Estimates for ideal, clean interfaces

compound & method & remark & work of separation [J/m²] \\
\hline
P4/mbm Mo3B2(110) on Cmc21 Ag5SbS4(010) & estimated r2SCAN+rVV10 & this method failed a lab check: work of separation & 3.17 \\
rhombohedral Ga$_2$O$_3$(01$\bar{1}$2)/rhombohedral NdAlO$_3$(11$\bar{2}$0) interface & estimated r2SCAN+rVV10 & - & 1.54 \\
cubic LaRh$_2$(110)/rock-salt KH(100) interface & estimated r2SCAN+rVV10 & this method failed a lab check: work of separation & 1.31 \\
cubic V$_3$Sn(110)/B2 VTc(110) interface & estimated r2SCAN+rVV10 & - & 5.31 \\